Predictions of a model fitted to DFT for real and hypothetical materials.

Crystal & Symmetry & System & Method & Remark & Result \\
\hline
junction between Pb$_{0.5}$Ca$_{0.5}$SnO$_3$ and Pb$_{0.5}$Sr$_{0.5}$HfO$_3$, strained to KTaO$_3$ (001) & - & - & an ML model of a dielectric-dependent hybrid with spin–orbit coupling & this method failed a lab check & hole barrier from the first layer into the second -0.09 eV \\
Pb–CdTe(110) interface & - & - & ML-r2SCAN & - & interface energy 0.28 J/m² \\
MoSi2-type TaNi$_2$(001)/orthorhombic MgSiN$_2$(120) & - & - & ML-r²SCAN+rVV10 with HSE06 band edges & this method failed a lab check & electron barrier 3.01 eV \\
rhombohedral CuGa$_2$Zr$_2$ & R3, rhombohedral & (02-21)-oriented surface & ML-r2SCAN & - & adsorption energy of O by r2SCAN -2.74 eV \\
hexagonal MoSe$_2$(0001) grown on cubic Cs$_2$TeCl$_6$(111) & - & - & ML-r²SCAN+rVV10 & this method failed a lab check & work of separation 0.26 J/m² \\
cubic LaMg(100) grown on fcc Cu(110), fit 3 & - & - & ML-r²SCAN+rVV10 & this method failed a lab check & work of separation 2.60 J/m² \\
monoclinic Ag$_4$Ca$_2$Cl$_5$F$_{15}$Mg$_6$ & C2/m, monoclinic & - & ML-r2SCAN & - & formation energy -2.99 eV per atom \\
monoclinic Bi$_6$Mn$_2$Ni$_4$Sc$_3$Y$_3$ & C2, monoclinic & for T = 300 K & ML-r²SCAN+rVV10 & - & isotopically pure lattice thermal conductivity 3.7 W/(m K) \\
amorphous BeO on 4H-SiC & - & - & ML-r²SCAN with hybrid band edges & a learned potential made the glass; this method failed a lab check & electron barrier 2.35 eV \\
monoclinic In$_{40}$Pd$_{21}$Rh$_3$Y$_{16}$ & C2, monoclinic & - & ML-r2SCAN & - & plasma frequency 2.53 eV \\
rhombohedral O$_3$PoSr & R-3, rhombohedral & - & ML-r2SCAN & - & electronic permittivity 4.52 \\
a-SiO$_2$/a-HfO$_2$ heterostructure with a ternary oxide interlayer of 75 cation% Sn and 25 cation% Ac & - & - & ML-r2SCAN & a learned potential made the glass; this method failed a lab check; the HfO2 is largely crystalline & threshold shift -0.219 V \\
tetragonal beryllium sulfide & P4$_2$/mnm, tetragonal & S vacancy (V$_{\mathrm{S}}$) & ML-DD-RSH-CAM & further charges may be stable & transition level above valence band (+1/0) 2.88 eV \\
Sr3(SeO3)2Cl2 & C2/m & - & ML-r2SCAN & - & electron effective mass 1.52 electron masses \\
amorphous BaO-SiO$_2$-TiO$_2$ (molar ratio 79:11:10) & - & - & ML-r²SCAN+rVV10 & a learned potential made the glass & Young's modulus 42.9 GPa \\
CuPuF6 & R-3 & - & ML-r2SCAN & - & electronic permittivity 3.09 \\